RuP4 (space group P-1), O on P's site by ML-DD-RSH-CAM (remark: further charges may be stable) → transition level above valence band (+1/0) 1.0 eV
BaGe3O6S13Ti4Zr2 (space group P2) by ML-r2SCANh (remark: without LO-TO splitting) → top optical phonon 757 cm-1
F4LaTl (space group P4/mmm) by ML-HSE06 → electronic permittivity 2.8
In0.9375Ga0.0625P–GaAs0.75Sb0.25 heterointerface on a (001) InP substrate by ML-HSE06 + spin-orbit coupling (remark: this method failed a lab check) → hole barrier from the first layer into the second -0.7 eV